Values estimated by a neural network for materials that may not exist:

La$_2$Sb$_3$Si$_3$ in Pmmn, orthorhombic by ML-r2SCAN => Im ε$_{inter}$ at ħω = 1 eV 27.3
LaIr$_2$HoP in P4/nmm, tetragonal by ML-r2SCAN => Im ε$_{inter}$ at ħω = 1 eV 22.9
Cu$_3$GeSe$_3$Te in Cm, monoclinic by ML-r2SCAN => Im ε$_{inter}$ at ħω = 1 eV 4.41
ZnRhSn$_2$ in Pnnm, orthorhombic by ML-r2SCAN => Im ε$_{inter}$ at ħω = 1 eV 31.3